| Crystal | Theory | Remark | Formation energy per atom (E_form) [eV atom⁻¹] |
|---|---|---|---|
| amorphous Si50Ge34B16 | ML-DFT-r2SCAN | a learned potential made the glass | 0.25 |
| Ni0.91P0.09 glass | ML-DFT-r2SCAN | a learned potential made the glass | -0.01 |
| Al0.7Si0.26Y0.04O1.63 glass | ML-r2SCAN+rVV10 | a learned potential made the glass | -3.17 |
| S0.62Si0.38 glass | ML-r2SCAN+rVV10 | a learned potential made the glass | -0.56 |
| Fe0.75B0.13W0.06Zr0.06 glass | ML-DFT-r2SCAN | a learned potential made the glass | 0.10 |
| Na0.86P0.14O0.78 glass | ML-r2SCAN+rVV10 | a learned potential made the glass | -2.09 |
| Zr0.37Ge0.37Ti0.19Nb0.07O2.04 glass | ML-r2SCAN+rVV10 | a learned potential made the glass | -2.81 |
| Ti0.67Hf0.24Zr0.07Ga0.02O1.99 glass | ML-r2SCAN+rVV10 | a learned potential made the glass | -3.41 |
| amorphous Zr64Mg23Y13 oxide | ML-r2SCAN+rVV10 | a learned potential made the glass | -3.56 |
| Nb0.43Ta0.21Ti0.18Te0.18O2.32 glass | ML-r2SCAN+rVV10 | a learned potential made the glass | -2.68 |
| amorphous Al89Zr8Ba3 oxide | ML-r2SCAN+rVV10 | a learned potential made the glass | -3.27 |
| amorphous Si32Cu32W18Zr18 oxide | ML-r2SCAN+rVV10 | a learned potential made the glass | -2.53 |
| Ta0.78Zn0.11Hf0.11O2.28 glass | ML-r2SCAN+rVV10 | a learned potential made the glass | -3.01 |
| amorphous Ge48In27Ga13Zn12 oxide | ML-r2SCAN+rVV10 | a learned potential made the glass | -1.77 |
| Ni0.37Fe0.35B0.17Al0.11 glass | ML-DFT-r2SCAN | a learned potential made the glass | -0.11 |
| amorphous In34Te66 | ML-r2SCAN+rVV10 | a learned potential made the glass | -0.25 |